Calculated results with some random noise added

Crystal & Symmetry & System & Method & Remark & Result \\
\hline
alpha-quartz SiO2 & P3221 & phosphorus in place of one silicon atom beside carbon at an oxygen site & approximate HSE06 & the host may rearrange around C_O–P_Si(+3); C_O–P_Si(+3) may not be converged & binding energy (positive if they attract) (C_O(+2) + P_Si(+1) → C_O–P_Si(+3)) -1.43 eV \\
4H-SiC & P63mc & 1NN complex of the V_Si defect with the Si monovacancy & approximate HSE06 & v_Si–v_Si(0) can rearrange into a lower defect; v_Si can rearrange into a lower defect & binding energy with the Fermi level at mid-gap 0.2 eV \\
HfO2 & Pca21 & C on O's site next to Y on Hf's site & approximate HSE06 & - & binding energy (positive if they attract) (C_O(+2) + Y_Hf(-1) → C_O–Y_Hf(+1)) 0.68 eV \\
α-Al2O3 & - & N-on-O substitution with the Al vacancy as its nearest neighbour & approximate HSE06 & N_O–v_Al can rearrange into a lower defect; v_Al can rearrange into a lower defect & reaction energy gain for N_O(0) + v_Al(0) → N_O–v_Al(0) 3.51 eV \\
monoclinic ZrO2 & - & substitutional Al on the Zr site in the first coordination shell of a single Sc atom replacing Zr & approximate HSE06 & the host may rearrange around Al_Zr–Sc_Zr(0) & binding energy, neutral complex from neutral partners 1.54 eV \\
rhombohedral perovskite LaAlO3 & - & nearest-neighbor pair of N at an O site and substitutional F on the O sublattice & approximate HSE06 & - & binding energy (positive if they attract) (F_O(+1) + N_O(+3) → F_O–N_O(+4)) -0.68 eV \\
c-Si & - & extra Cu atom between lattice sites and the In_Si substitutional defect on neighbouring sites & approximate HSE06 & at or just beyond a band edge in HSE06 & position of the +1/0 level above the VBM 0.02 eV \\
Hf0.5Zr0.5O2 in hafnia's polar orthorhombic form, with Hf and Zr in alternate (001) planes & - & Sc_Hf-V_O pair & approximate HSE06 & - & binding energy (positive if they attract) (Sc_Hf(-1) + v_O(0) → Sc_Hf–v_O(-1)) -0.04 eV \\